# Learned estimates of DFT results for possibly hypothetical materials (not simulated directly)

When Te on Sb's site in Sb2S3 (space group C2/m) is calculated with ML-r2SCAN+rVV10 with HSE06 band edges (remark: further charges may be stable), the transition level above valence band (+1/0) is 1.15 eV.
When melt-quenched amorphous (TiO$_{2}$)$_{0.53}$(Al$_{2}$O$_{3}$)$_{0.205}$(SiO$_{2}$)$_{0.265}$ is calculated with ML-r2SCAN with HSE06's shift (remark: a learned potential made the glass; this method failed a lab check), the estimated Tauc gap is 4.31 eV.
We ran ML-r2SCAN+rVV10 with HSE06 band edges on the TaN(10$\bar{1}$1) (P$\bar{6}$m2)/RhN(110) (F$\bar{4}$3m) interface, coincidence cell 2 (remark: this method failed a lab check) and found that its electron barrier is 0.52 eV.
We ran ML-r²SCAN on CaGeSc$_{2}$S$_{4}$ (space group #15) and found that its plasma frequency is 2.14 eV.
We ran ML-r2SCAN+rVV10 on NaI$_{3}$ (space group #13) and found that its electron effective mass is 1.00 m_e.
We ran ML-r2SCAN+rVV10 on P63/mmc Ti2AlC(0001) on P42/mmc PtS(110) (remark: this method failed a lab check) and found that its work of separation is 4.22 J/m².
We ran ML-r2SCAN+D3 on melt-quenched amorphous Si$_{54}$As$_{29}$Se$_{17}$ (at.%) (remark: a learned potential made the glass) and found that its formation energy is -0.19 eV/atom.
We ran ML-r2SCAN+rVV10, quasi-harmonic to first order on Y8Ge3CTe4 (space group R-3m) and found that its mean linear thermal expansion at 300 K by r2SCAN is 10.3 10⁻⁶/K.
When a dilute Bi solute in Ni (space group Fm-3m) is calculated with ML-r²SCAN, the heat of solution from its element is 1.80 eV.
We ran ML-r2SCAN and r2SCAN+rVV10 on CaH$_{8}$C$_{6}$N (space group #99) and found that its electronic permittivity is 2.91.
When ordered Zr$_{0.75}$Ti$_{0.25}$Zn$_{2}$ (space group #156) is calculated with ML-r²SCAN, the bulk modulus is 114 GPa.
We ran ML-r²SCAN on a TiAl$_{3}$/Ga$_{2}$AsP(001) Schottky contact and found that its interface energy is 0.87 J/m².